Calculated results with some random noise added

{"formula": "wurtzite AlN", "case": "Zr-on-Al substitution paired with a single Ti atom replacing Al at nearest-neighbour distance", "xc": "approximate HSE06", "energy of the -1/-2 transition above the valence band top [eV]": 5.22}
{"formula": "In0.5Ga0.5As, with In and Ga in alternate (001) planes (the real alloy is mostly random)", "case": "single Zn atom replacing Ga paired with a single Be atom replacing Ga at nearest-neighbour distance", "xc": "approximate HSE06", "binding energy (positive if they attract) (Be_Ga(-1) + Zn_Ga(-1) → Be_Ga–Zn_Ga(-2)) [eV]": -0.25}